Estimates for ideal, clean interfaces

| compound | method | remark | work of separation [J/m²] |
|---|---|---|---|
| Sr(001) on top of Al-terminated V2AlC(0001) | ML-r²SCAN+rVV10 | this method has passed no lab check, and failed one on pairs that react | 1.41 |
| Cr3C2(100) [Pnma] covered by TaIr3(100) [Pm-3m] | ML-r²SCAN+rVV10 | - | 5.94 |
| ZnGa2S4(100) [I-4] covered by Ag(100) [Fm-3m] | ML-r²SCAN+rVV10 | this method failed a lab check: work of separation | 0.81 |
| Au(111) [Fm-3m] covered by Nb3Sn(100) [Pm-3n] | ML-r²SCAN+rVV10 | - | 3.15 |
| Ti5Si4(001) [P41212] covered by Pd3Sn(111) [Pm-3m] | ML-r²SCAN+rVV10 | - | 3.3 |
| Pbcn Mo2C(101) on Pnma Co2Si(100) | ML-r²SCAN+rVV10 | - | 5.36 |
| P63/mmc Nb4AlC3(0001) on Pnma IrSi(011) | ML-r²SCAN+rVV10 | - | 4.23 |
| K(110) on top of ZnGa2O4(001) | ML-r²SCAN+rVV10 | this method failed a lab check: a work of adhesion's change between two substrates | 1.09 |
| Hf(0001) on top of α-cristobalite-type SiO2(101) | ML-r²SCAN+rVV10 | this method failed a lab check: a work of adhesion's change between two substrates | 1.28 |
| SiGe(110) [F-43m] covered by YSi2(10-10) [P6/mmm] | ML-r²SCAN+rVV10 | this method failed a lab check: work of separation | 1.48 |
| KNdS2(0001) [R-3m] covered by Cs2SnCl6(111) [Fm-3m] | ML-r²SCAN+rVV10 | - | 0.31 |
| R-3m Ti8C5(01-12) on Fm-3m DyH2(111) | ML-r²SCAN+rVV10 | - | 2.09 |
| NiTe2(0001) [P-3m1] covered by NdSb(100) [Fm-3m] | ML-r²SCAN+rVV10 | - | 0.83 |
| ZrSi2(021) [Cmcm] covered by Ni3C(11-23) [R-3c] | ML-r²SCAN+rVV10 | - | 4.06 |
| Fd-3m YIr2(111) on Fm-3m LaSb(100) | ML-r²SCAN+rVV10 | - | 2.23 |
| BeS(110) [F-43m] covered by Pb(100) [Fm-3m] | ML-r²SCAN+rVV10 | this method failed a lab check: work of separation | 0.36 |
| AcH2(111) [Fm-3m] covered by Sc2C(0001) [P-3m1] | ML-r²SCAN+rVV10 | - | 1.56 |
| BaTiF6(11-20) [R-3m] covered by Al(111) [Fm-3m] | ML-r²SCAN+rVV10 | this method failed a lab check: work of separation | 0.43 |
| RuSe2(100) [Pa-3] covered by TiAlN2(001) [P4/mmm] [rock salt (100)] | ML-r²SCAN+rVV10 | this method failed a lab check: work of separation | 1.89 |
| BP(110) [F-43m] covered by Mn2Au(103) [I4/mmm] | ML-r²SCAN+rVV10 | this method failed a lab check: work of separation | 2.38 |
| PtGe(011) [Pnma] covered by TiN(100) [Fm-3m] | ML-r²SCAN+rVV10 | - | 1.33 |
| Cu2CdSiTe4(001) [I-42m] covered by Mg3Nb6O11(01-12) [P-3m1] | ML-r²SCAN+rVV10 | - | 1.11 |
| NaMgF3(101) [Pnma] covered by NbAs(001) [I41md] | ML-r²SCAN+rVV10 | this method failed a lab check: work of separation | 0.97 |
| Cu3NbS4(110) [P-43m] covered by Sr3V2O8(01-12) [R-3m] | ML-r²SCAN+rVV10 | - | 0.98 |
| Fm-3m Th(100) on Pm-3m YMg(100) | ML-r²SCAN+rVV10 | - | 1.78 |
| CdF2(110) [Fm-3m] covered by RuSi(110) [P213] | ML-r²SCAN+rVV10 | - | 1.33 |
| W(100) [Im-3m] covered by Ir(111) [Fm-3m] | ML-r²SCAN+rVV10 | - | 6.19 |
| TiB(001) [Pnma] covered by LaSe(100) [Fm-3m] | ML-r²SCAN+rVV10 | - | 1.99 |
| Nb5Te4(110) [I4/m] covered by RuAl(100) [Pm-3m] | ML-r²SCAN+rVV10 | - | 3.06 |
| Mg2Si(110) [Fm-3m] covered by ZrC(100) [Fm-3m] | ML-r²SCAN+rVV10 | this method failed a lab check: work of separation | 1.57 |
| Fm-3m Th(100) on P63mc MoN(10-10) | ML-r²SCAN+rVV10 | - | 3.4 |
| Li(110) [Im-3m] covered by MoN(10-11) [P63mc] | ML-r²SCAN+rVV10 | - | 2.36 |